# Predictions of a model fitted to DFT for real and hypothetical materials

formula & symmetry & case & functional & remark & ε(+/0) − E$_v$ [eV] \\
\hline
tetragonal ZnSiAs$_2$ & I$\bar{4}$2d & Zr on the Zn site & ML-r²SCAN with HSE06 band edges & further charges may be stable & 1.17 \\
monoclinic SiSeS & C2/m & Cl on the Se site & ML-HSE06 & further charges may be stable & 1.89 \\